All results below come from a machine-learned surrogate that estimates what the named method would give; none is a calculation or measurement. Some random noise has been added.

Going by ML-hybrid DFT (HSE06), the binding energy (positive if they attract) (between neutral defects) for tellurium on the oxygen site adjacent to zirconium on the aluminum site in alpha-aluminum(III) oxide (R-3c) should be -0.30 eV.
For Al<sub>i</sub>-Sb<sub>Si</sub> in silicon-I, the ML-hybrid DFT (HSE06) E<sub>bind</sub> for neutral pair from neutral constituents (> 0 is attractive) is about 0.00 eV.
Our ML-hybrid DFT (HSE06) estimate of the binding energy for neutral pair from neutral constituents (positive = bound) for a defect pair of carbon in an interstitial position and a titanium-on-gallium substitution in alpha-gallium nitride is 2.25 eV.
In the case of the complex formed by an interstitial C atom and an interstitial Zn atom (C_i–Zn_i) in diamond cubic Si, the pairing energy (neutral defects, energy released on pairing) from ML-hybrid DFT (HSE06) is 1.7 eV.
We report the ML-hybrid DFT (HSE06) pair binding energy for neutral pair from neutral constituents (isolated defects minus complex) for a Mnᵢ-P_Ge pair in zincblende SiGe (ordered alloy structure) as about 0.7 eV.
For the neutral-interstitial binding energy for the Ru_i defect held at a cluster of one Si substituted next to a vacancy in diamond-cubic Ge (Fd-3m), the ML-hybrid DFT (HSE06) value is about 4.60 eV.
We report the ML-DFT (r2SCAN) segregation energy per dopant atom for Si on the Ge sublattice in the interfacial region of Ir2Si (Co2Si type)/Ge(110) (remark: an idealized interface) as -0.6 eV.
Based on ML-DFT (r2SCAN), the segregation energy per dopant atom for the Pt_i defect at the junction of RhSn (relaxed from COD 1538742) and Si(111) (remark: an idealized interface) is estimated at about -1.5 eV.
Using ML-hybrid DFT (HSE06), we find that the binding energy (positive if they attract) (between neutral defects) for B on Zn's site next to interstitial Ta in wurtzite ZnO (P63mc) is about 0.1 eV.
We report the ML-hybrid DFT (HSE06) E_bind (energy cost of separating the pair) for neutral pair from neutral constituents for the magnesium-calcium pair (Mg(Si)–Ca(Si)) in diamond cubic Si (Fd-3m) as 2.4 eV.
For a system consisting of the vanadium interstitial at the NiGa/Si(001) interface (remark: an idealized interface), the ML-DFT (r2SCAN) segregation energy (negative when the best interface site is more stable than a site inside the semiconductor) is -1.5 eV.
For a complex of a Fe atom occupying a Si lattice site and an interstitial Zr atom in zinc-blende Si0.5Ge0.5 (alloy in an ordered configuration), ML-hybrid DFT (HSE06) gives the binding energy of the complex for neutral defects (energy released on pairing) as 2.3 eV.
